Estimates, from a fitted model

# ML-estimated elastic constant C12 [GPa]; ML-estimated Debye temperature [kelvin]; ML-estimated volume per atom [Å³]; ML-estimated formation enthalpy per atom [eV/atom]
chromium oxide CrO | 113 513 10.3 -1.94
ytterbium aluminum germanide YbAl2.99Ge0.01 | 18.0 398 19.1 -0.34
intermetallic Tb4InNi | 39.9 207 26 -0.43
F6Li2Si | 23.8 468 10.1 -3.43
C2CeSi2 | 73 526 14.0 -0.52
cesium rubidium chloride CsRbCl2 | 7.9 165 36 -2.27
barium sodium fluoride BaNaF3 | 31.0 352 15.6 -3.71
Al0.8Fe5.62Mn0.7W0.88 | 118 424 12.2 -0.05
C0.94Ga0.06 [Fd-3m] | 125 1106 7.9 0.13
BrLiO3 [P2_13] | 19.2 328 13.3 -0.73
Ta2TiH2O8 | 87 440 11.1 -2.63
S0.15Fe0.85 | 106 377 12.2 -0.13
ZrSi0.0846C0.8554 | 99 663 13.8 -1.05
tantalum bromide TaBr2 | 17.1 149 26 -0.91
Fe3Dy2(SiO4)3 [Ia-3d] | 95 518 11.2 -2.88
intermetallic Mn0.73Co0.27 | 83 451 12.3 -0.12